Rough figures, taken from calculations and perturbed at random

Within approximate HSE06, the Ga_Si–Sn_Si center in alpha-quartz silica (space group P3₂21) is found to have a pair binding energy ((Ga_Si-Sn_Si)⁻¹ formed from Ga_Si⁻¹ + Sn_Si⁰, positive if bound) of 0.21 eV.
Mg on Hf's site next to Ti on Hf's site in HfZrO4 (space group Pc) (an ordered alloy) was studied in approximate HSE06, where its pair binding energy (EF at midgap, positive if bound) equals 0.21 eV.
Within approximate HSE06, Al on Hf's site next to La on Hf's site in monoclinic HfO2 (space group P21/c) (remark: the host may rearrange around Al_Hf–La_Hf(0)) is found to have a pair binding energy (neutral defects, positive if bound) of 1.91 eV.
The B_C–Va_Si center in zincblende silicon carbide was studied in approximate HSE06 (remark: B_C–v_Si(0) can rearrange into a lower defect; v_Si can rearrange into a lower defect), where its pair binding energy ((B_C-Va_Si)⁰ formed from B_C⁰ + Va_Si⁰, positive if bound) equals 1.82 eV.
The Se_As–Va_As center in zincblende gallium arsenide was studied in approximate HSE06 (remark: the host may rearrange around Se_As–v_As(0); Se_As–v_As can rearrange into a lower defect; v_As can rearrange into a lower defect), where its pair binding energy (neutral defects, positive if bound) equals 1.01 eV.
Within approximate HSE06, the Be_Ga–Fe_Ga center in alpha-gallium nitride is found to have a pair binding energy ((Be_Ga-Fe_Ga)⁰ formed from Be_Ga⁰ + Fe_Ga⁰, positive if bound) of 0.6 eV.
Within approximate HSE06, C on O's site next to Mg on Ga's site in beta-Ga2O3 (space group C2/m) is found to have a pair binding energy ((C_O-Mg_Ga)⁻² formed from C_O⁻¹ + Mg_Ga⁻¹, positive if bound) of -1.18 eV.
Within approximate HSE06, the Ca_Zr–Ta_Zr center in baddeleyite (zirconia) is found to have a pair binding energy (EF at the CBM, positive if bound) of -0.34 eV.
The Cl_O–F_O center in corundum (alumina) was studied in approximate HSE06 (remark: the host may rearrange around Cl_O(-1)), where its pair binding energy ((Cl_O-F_O)⁻² formed from Cl_O⁻¹ + F_O⁻¹, positive if bound) equals 1.61 eV.
Within approximate HSE06, the P_Si–Siᵢ center in diamond cubic silicon (remark: P_Si–Si_i(-1) has rearranged away from the named sites) is found to have a pair binding energy ((P_Si-Siᵢ)⁻¹ formed from P_Si⁺¹ + Siᵢ⁻¹ + e⁻, positive if bound) of 1.21 eV.
The Si_C–Si_C center in diamond (carbon) was studied in approximate HSE06, where its pair binding energy (EF at the VBM, positive if bound) equals -2.9 eV.
The Li_Zn–N_O center in wurtzite zinc oxide (space group P6₃mc) was studied in approximate HSE06 (remark: the host may rearrange around Li_Zn–N_O(+4); a level of Li_Zn(0) may be missing; Li_Zn probably holds its hole too weakly here; the host may rearrange around N_O(+3)), where its pair binding energy (EF at the VBM, positive if bound) equals 2.92 eV.